Machine-learning estimates, not calculations

## cubic calcium(100)/hexagonal Pt2Si3(0001) interface
ML-predicted r2SCAN+rVV10 results
work of separation: 2.31 J/m²

## Mo(110) on BaF2(110) (fluorite structure)
ML-predicted r2SCAN+rVV10 results
remark: this method failed a lab check: a work of adhesion's change between two substrates
work of separation: 0.53 J/m²

## cubic TiW(111) [bcc (111)]/L10 NbIr(100) interface
ML-predicted r2SCAN+rVV10 results
work of separation: 5.88 J/m²

## cubic Laves phase ZrW2(100)/cubic Nb3Pt(110) interface
ML-predicted r2SCAN+rVV10 results
work of separation: 4.93 J/m²

## rhombohedral indium monoselenide (0001)/hexagonal aluminum nitride (0001)A interface
ML-predicted r2SCAN+rVV10 results
work of separation: 0.32 J/m²

## orthorhombic Pt2Ge3(201)/rhombohedral SrZrN2(10-14) interface
ML-predicted r2SCAN+rVV10 results
remark: this method failed a lab check: work of separation
work of separation: 1.48 J/m²

## Pm-3m HoTl(111) on P6322 BaAl2O4(0001)
ML-predicted r2SCAN+rVV10 results
remark: this method failed a lab check: work of separation
work of separation: 2.58 J/m²

## cubic nickel monoaluminide (111)/hexagonal vanadium diboride (10-12) interface
ML-predicted r2SCAN+rVV10 results
work of separation: 3.97 J/m²